Q: What does ML-r2SCAN give for an isolated Ta impurity in ruthenium (Ru) (P6_3/mmc)?
A: The solution energy referenced to the solute's elemental chemical potential is -0.7 eV.

Q: What does ML-r2SCAN give for CdNPr3 (I-42m)?
A: The formation energy from the elements is -0.8 eV/atom.

Task: estimate the ML-r2SCAN result for the (10-11) surface of Yb2YCl (R-3m).
Answer: surface energy γ 0.7 J/m2

Q: What does ML-r2SCAN give for a neutral Sr vacancy in Sr2IrO4 (P42/ncm) (Sr-rich)?
A: The defect formation energy is 6.0 eV.

Task: estimate the ML-r2SCAN result for C3Hf2Nb2Ta2 (P-3m1).
Answer: predicted band gap Eg 0.0 eV

Task: estimate the ML-r2SCAN+rVV10 with HSE06 band edges result for the V2AlC(0001)/HfS3(001) contact (remark: this method failed a lab check).
Answer: n-type Schottky barrier height 0.0 eV

Q: What does ML-r2SCAN+rVV10 give for C6H16Cl2Si2O3 (P21)?
A: The effective mass of electrons is 1.5 m₀.

Task: estimate the ML-r2SCAN+D3 result for Te-As-Ge-Si-Se glass (27 at.% As, 19 at.% Ge, 15 at.% Si and 7 at.% Se, balance Te) (remark: a learned potential made the glass).
Answer: energy of formation (E_form) 0.0 eV/atom

Task: estimate the ML-r2SCAN with HSE06 band edges result for V on Zr's site in ZnZrN2 (P3m1) (remark: further charges may be stable).
Answer: trap level Et − Ev (+1/0) 1.4 eV

Task: estimate the ML-r2SCAN+rVV10 with HSE06 band edges result for Cmcm NbB(001) on R-3m Tl2O(0001) (remark: this method failed a lab check).
Answer: n-type Schottky barrier height -0.3 eV

Q: What does ML-HSE06 give for Co4Mn3O24P6Sr (C2/m)?
A: The predicted band gap Eg is 4.0 eV.

Q: What does ML-DD-RSH-CAM give for the point defect Te_Ga in Ga2S2Te (I4_1md) (remark: further charges may be stable)?
A: The trap level Et − Ev (0/−1) is 1.5 eV.

Q: What does ML-r2SCAN give for BaF6Rb (P2/c)?
A: The valence-band hole effective mass is 12 m₀.

Task: estimate the ML-r2SCAN+rVV10 result for niobium silicon oxide glass (Nb0.74Si0.26O2.37) (remark: a learned potential made the glass).
Answer: formation energy relative to the pure elements -2.9 eV/atom

Q: What does ML-r2SCAN give for (Al0.8La0.2)2O3 glass (remark: a learned potential made the glass)?
A: The predicted bandgap with tail states is 4.1 eV.

Q: What does ML-r2SCAN+rVV10 give for Pb(111)/LaPO4(001) (monazite type) (remark: this method failed a lab check)?
A: The ideal work of separation is 0.4 J/m2.

Task: estimate the ML-r2SCAN+rVV10 result for Rh(111)/Li2O(110) (antifluorite type) (remark: this method failed a lab check).
Answer: ideal work of separation 1.3 J/m2

Q: What does ML-r2SCAN and r2SCAN+rVV10 give for K2GeP2 (Ibam)?
A: The static dielectric constant ε0 is 10.

Q: What does ML-HSE06 give for Ca2LaGa3ZrGe2O14 (C2)?
A: The static dielectric constant ε0 is 19.

Task: estimate the ML-r2SCAN result for Mn2Zn3Zr (P6/mmm).
Answer: plasma frequency 3.0 eV

Q: What does ML-HSE06 give for La2Rb2Te6U (C2/m)?
A: The predicted band gap Eg is 2.1 eV.

Q: What does ML-r2SCAN+rVV10 give for Ba(110)/HfN(110) (rock salt type) (remark: this method failed a lab check)?
A: The ideal work of separation is 2.2 J/m2.

Q: What does ML-r2SCAN+rVV10 give for Be6H21C19N7O5 (P6_3mc)?
A: The formation energy from the elements is -0.4 eV/atom.

Q: What does ML-r2SCAN+rVV10 with HSE06 band edges give for Ta(110)/Ca-terminated CaTiO3(010) (orthorhombic perovskite type)?
A: The n-type Schottky barrier height is 0.1 eV.

Q: What does ML-r2SCAN give for Co3Ir10Mn2Ni5 (Pm)?
A: The plasma frequency is 3.2 eV.

Task: estimate the ML-r2SCAN result for the point defect V_In^0 in InN3Ti4 (P6_3/mmc) (In-rich).
Answer: defect formation energy 2.1 eV

Task: estimate the ML-r2SCAN+rVV10 result for Co8Se18Ti (R-3m).
Answer: formation energy from the elements -0.4 eV/atom

Q: What does ML-HSE06 give for the HfNpS6Sr2 (100) surface (Aem2) (from the bulk band edges)?
A: The E_vac − E_VBM is 5.5 eV.

Task: estimate the ML-r2SCAN result for S-Ge-As glass (36 at.% Ge and 21 at.% As, balance S) (remark: a learned potential made the glass).
Answer: static relative permittivity εr 13

Task: estimate the ML-HSE06 result for CCu6Ge2 (P4/mmm).
Answer: predicted band gap Eg 0.0 eV

Task: estimate the ML-r2SCAN result for a Ta2Si/AlGaSb2(110) stack.
Answer: interfacial energy 1.4 J/m2

Task: estimate the ML-HSE06 with spin–orbit coupling result for the AlAsSb (Sb content 87.5%)/GaP heterojunction on InAs(001) (remark: this method failed a lab check).
Answer: conduction band lineup (GaP measured from AlAs0.125Sb0.875) -1.0 eV